# Predictions of a model fitted to DFT for known or invented materials (not first-principles results)

A neutral Np monovacancy in K$_2$UNp$_2$Se$_6$ (No. 12) (Np-rich) was studied in ML-r²SCAN+rVV10, where its formation energy E$_f$ equals 3.98 eV.
A neutral In monovacancy in InS$_3$ (No. 1) (In-rich) was studied in ML-r2SCAN meta-GGA, where its formation energy E$_f$ equals 2.55 eV.
Within ML-r²SCAN+U, a neutral Sr monovacancy in SrMn(PO$_4$)$_2$ (No. 147) (Sr-rich) is found to have a formation energy E$_f$ of 12.27 eV.
A neutral Ti monovacancy in Ti$_3$SnO$_8$ (No. 121) (Ti-rich) was studied in ML-r2SCAN meta-GGA, where its formation energy E$_f$ equals 14.02 eV.
A neutral H monovacancy in C$_{17}$H$_{12}$BrCl$_4$NO$_2$ (No. 4) (H-rich) was studied in ML-r2SCAN meta-GGA, where its formation energy E$_f$ equals 1.81 eV.
Within ML-r2SCAN meta-GGA, a neutral O vacancy in Sr8MgAl3Sb4O24 (P4/m) (O-rich) is found to have a formation energy E$_f$ of 0.41 eV.
A neutral Ga monovacancy in CaNb$_4$Ga$_2$Fe$_2$Pt$_{20}$ (No. 14) (Ga-rich) was studied in ML-r2SCAN meta-GGA, where its formation energy E$_f$ equals 2.07 eV.
Within ML-r2SCAN meta-GGA, a neutral O monovacancy in praseodymium niobate (No. 88) (O-rich) is found to have a formation energy E$_f$ of 6.28 eV.